Predictions of a model fitted to DFT for known or invented materials.

| Compound | Space group | Method | Estimated bandgap [eV] |
|---|---|---|---|
| AuPd3Ba2P4 | P-4m2, #115 | ML-r2SCAN | 0.00 |
| GaCo3Y4 | Pmm2, #25 | ML-r2SCAN | 0.00 |
| ScGa2Sn | Amm2 | ML-r2SCAN | 0.00 |
| Mn3V2Cr3Co2S20 | P-1 | ML-r2SCAN | 0.00 |
| Rh2Ni3Cu5Mg2 | P4/mmm, #123 | ML-r2SCAN | 0.00 |
| BeCl2·4H2O | P21/c | ML-r2SCAN+rVV10 | 6.01 |
| TcTi4Mg3N8 | R-3m, #166 | ML-r2SCAN | 0.00 |
| Am6ReO12 | R-3 | ML-r2SCAN | 0.00 |
| MgSi | Pm-3m, #221 | ML-PBEsol | 0.00 |
| TiGeO2 | Pmm2, #25 | ML-r2SCAN+U | 0.00 |
| Cu8Zr2Y4Si7Ge | P4/mbm, #127 | ML-r2SCAN | 0.00 |
| RuV3Ti2 | P63/mmc, #194 | ML-r2SCAN | 0.00 |